Approximate values from a learned model for known or invented materials (not simulated directly):

Task: estimate the ML-r2SCAN+rVV10 result for trigonal RbScHf2Se6 [P-31m] (T = 300 K).
Answer: wavenumber below which vibrational modes carry 50% of the heat current 36.0 cm-1

Q: What does ML-r2SCAN+rVV10 give for NaGaSe2 [I-4m2] (at 300 K)?
A: The wavenumber below which vibrational modes carry 50% of the heat current is 57.9 cm-1.

Task: estimate the ML-r2SCAN result for trigonal Sr3Ge6O9N4 [P3] (T = 300 K).
Answer: wavenumber below which vibrational modes carry 50% of the heat current 46.5 cm-1

Task: estimate the ML-r2SCAN+rVV10 result for Al4SnSb2Se [I-42m] (at 300 K).
Answer: wavenumber below which vibrational modes carry 50% of the heat current 46.6 cm-1

Task: estimate the ML-r2SCAN result for monoclinic Sc2GdRuO6 [P2_1/c] (T = 300 K).
Answer: wavenumber below which vibrational modes carry 50% of the heat current 61.9 cm-1

Q: What does ML-r2SCAN+rVV10 give for orthorhombic RbEuSiS4 [P2_12_12_1] (T = 300 K)?
A: The wavenumber below which vibrational modes carry 50% of the heat current is 30.4 cm-1.

Q: What does ML-r2SCAN+rVV10 give for orthorhombic ordered Ba1.5Sr0.5Dy3LuSe8 [Pnma] (T = 300 K)?
A: The wavenumber below which vibrational modes carry 50% of the heat current is 34.4 cm-1.

Q: What does ML-r2SCAN give for orthorhombic AlCrS3 [Pnma] (T = 300 K)?
A: The wavenumber below which vibrational modes carry 50% of the heat current is 67.5 cm-1.

Task: estimate the ML-r2SCAN result for trigonal Pr2O2(CN2) [P-3m1] (T = 300 K).
Answer: wavenumber below which vibrational modes carry 50% of the heat current 71.1 cm-1

Task: estimate the ML-r2SCAN result for hexagonal HgIn2Se2 [P-6m2] (T = 300 K).
Answer: wavenumber below which vibrational modes carry 50% of the heat current 30.1 cm-1

Task: estimate the ML-r2SCAN+rVV10 result for rhombohedral MgP2Se6 [R3] (T = 300 K).
Answer: wavenumber below which vibrational modes carry 50% of the heat current 33.5 cm-1

Q: What does ML-r2SCAN+U give for rhombohedral Mg3Ni3RuO8 [R-3m] (T = 300 K)?
A: The wavenumber below which vibrational modes carry 50% of the heat current is 83.7 cm-1.

Q: What does ML-r2SCAN+rVV10 give for rhombohedral YAsSe [R-3m] (T = 300 K)?
A: The wavenumber below which vibrational modes carry 50% of the heat current is 59.9 cm-1.

Task: estimate the ML-r2SCAN result for Cs3Cu2O5 [P-1] (at 300 K).
Answer: wavenumber below which vibrational modes carry 50% of the heat current 30.9 cm-1

Task: estimate the ML-r2SCAN result for Al7GaTe8 [P63/mmc] (at 300 K).
Answer: wavenumber below which vibrational modes carry 50% of the heat current 42.2 cm-1

Task: estimate the ML-r2SCAN+rVV10 result for Cs2CoTe2 [Ibam] (at 300 K).
Answer: wavenumber below which vibrational modes carry 50% of the heat current 23.6 cm-1

Task: estimate the ML-r2SCAN result for wolframite nickel tungstate (T = 300 K).
Answer: wavenumber below which vibrational modes carry 50% of the heat current 69.9 cm-1

Task: estimate the ML-r2SCAN result for tetragonal ordered Zn0.5Cd0.5S [I-42d] (T = 300 K).
Answer: wavenumber below which vibrational modes carry 50% of the heat current 35.1 cm-1

Q: What does ML-r2SCAN+rVV10 give for trigonal WCdSe2S2 [P-3m1] (T = 300 K)?
A: The wavenumber below which vibrational modes carry 50% of the heat current is 39.2 cm-1.

Task: estimate the ML-r2SCAN+U result for orthorhombic CaCeY3Co4O13 [Fmm2] (T = 300 K).
Answer: wavenumber below which vibrational modes carry 50% of the heat current 70.9 cm-1

Task: estimate the ML-r2SCAN result for trigonal BeHgS2 [P3m1] (T = 300 K).
Answer: wavenumber below which vibrational modes carry 50% of the heat current 83.2 cm-1

Q: What does ML-r2SCAN give for orthorhombic Ta2Zn2SiAg2O10 [Cmcm] (T = 300 K)?
A: The wavenumber below which vibrational modes carry 50% of the heat current is 60.4 cm-1.

Task: estimate the ML-r2SCAN result for tetragonal Cd2ZnMoO6 [I4/m] (T = 300 K).
Answer: wavenumber below which vibrational modes carry 50% of the heat current 56.6 cm-1

Q: What does ML-r2SCAN+U+rVV10 give for tetragonal Cs2CuCdCl6 [P4/nmm] (T = 300 K)?
A: The wavenumber below which vibrational modes carry 50% of the heat current is 31.6 cm-1.

Q: What does ML-r2SCAN give for CsGdW2O8 [Cmc21] (at 300 K)?
A: The wavenumber below which vibrational modes carry 50% of the heat current is 48.9 cm-1.

Task: estimate the ML-r2SCAN result for trigonal MgSnS2 [P3m1] (T = 300 K).
Answer: wavenumber below which vibrational modes carry 50% of the heat current 48.1 cm-1

Q: What does ML-r2SCAN give for monoclinic Lu4TiO8 [C2/m] (T = 300 K)?
A: The wavenumber below which vibrational modes carry 50% of the heat current is 54.0 cm-1.

Q: What does ML-r2SCAN+U give for CrGeAsO6 [P21] (at 300 K)?
A: The wavenumber below which vibrational modes carry 50% of the heat current is 102 cm-1.

Q: What does ML-r2SCAN give for monoclinic SrMgLa2O5 [P2_1/c] (T = 300 K)?
A: The wavenumber below which vibrational modes carry 50% of the heat current is 49.1 cm-1.

Task: estimate the ML-r2SCAN+U result for rhombohedral MnTe6O13 [R-3] (T = 300 K).
Answer: wavenumber below which vibrational modes carry 50% of the heat current 33.8 cm-1

Q: What does ML-r2SCAN+rVV10 give for K2Bi3Te7Pb4Au [C2/c] (at 300 K)?
A: The wavenumber below which vibrational modes carry 50% of the heat current is 20.2 cm-1.

Q: What does ML-r2SCAN give for Zn6SbBrO12 [R-3] (at 300 K)?
A: The wavenumber below which vibrational modes carry 50% of the heat current is 49.9 cm-1.